Estimates for ideal, clean interfaces

Crystal & Functional & Ideal work of separation [J/m2] \\
\hline
I4/mcm Zr2Ni(110) on Fm-3m ScS(100) & ML-estimated r2SCAN+rVV10 & 1.92 \\
Pmmm KAuO$_2$(011) covered by R$\bar{3}$m RbSmO$_2$(0001) & ML-estimated r2SCAN+rVV10 & 0.43 \\
P6$_3$/mmc Zr$_2$InN(0001) covered by Pm$\bar{3}$m NiAl(110) & ML-estimated r2SCAN+rVV10 & 4.09 \\
Pnma Ni$_2$Si(100) covered by Pm$\bar{3}$n Nb$_3$Au(100) & ML-estimated r2SCAN+rVV10 & 4.59 \\